Surrogate-model predictions

* R-3m AgScO2(01-12) on F-43m InAs(110): ML-r2SCAN+rVV10 work of separation 0.55 J/m²
* RuAl(110) on Ti-ended Ti2SnC(0001) (211 MAX structure): ML-r2SCAN+rVV10 (remark: this method has passed no lab check, and failed one on pairs that react) work of separation 4.88 J/m²
* trigonal BaMg2Sb2 (0001) covered by rhombohedral NiBr2 (0001): ML-r2SCAN+rVV10 work of separation 0.33 J/m²
* Fm-3m TiC(100) on Fm-3m CaSe(100): ML-r2SCAN+rVV10 (remark: this method failed a lab check: work of separation) work of separation 0.57 J/m²
* orthorhombic ZrGe2 (010) covered by trigonal Ag2F (10-10): ML-r2SCAN+rVV10 work of separation 2.35 J/m²
* Ia-3 Pr2O3(110) on Fd-3m Si(110): ML-r2SCAN+rVV10 work of separation 2.03 J/m²
* orthorhombic As2O5 (100) covered by 3R-CuCrO2 (1-102): ML-r2SCAN+rVV10 work of separation 1.51 J/m²
* P6/mmm ScB2(11-20) on Pm-3m YAg(111): ML-r2SCAN+rVV10 work of separation 2.88 J/m²
* monoclinic ZrS3 (001) covered by cubic SrZrO3 (110): ML-r2SCAN+rVV10 work of separation 0.42 J/m²
* SiO2 (101) [P41212] covered by cubic ThN (111): ML-r2SCAN+rVV10 (remark: this method failed a lab check: work of separation) work of separation 3.24 J/m²
* rhombohedral Ti8C5 (01-15) covered by NaCl-type PaN (111): ML-r2SCAN+rVV10 work of separation 2.94 J/m²
* cubic HfW2 (110) covered by cubic HfRu (100): ML-r2SCAN+rVV10 work of separation 5.58 J/m²
* orthorhombic Sr3As4 (110) covered by cubic TiPtGe (100): ML-r2SCAN+rVV10 work of separation 1.84 J/m²
* tetragonal Nb3B2 (110) covered by hexagonal Pt2Si3 (0001): ML-r2SCAN+rVV10 work of separation 4.17 J/m²
* cubic CoSi (100) covered by tetragonal TaRu (110): ML-r2SCAN+rVV10 work of separation 4.54 J/m²
* monoclinic As2Se3 (010) covered by rhombohedral PdCoO2 (0001): ML-r2SCAN+rVV10 (remark: this method failed a lab check: work of separation) work of separation 2.37 J/m²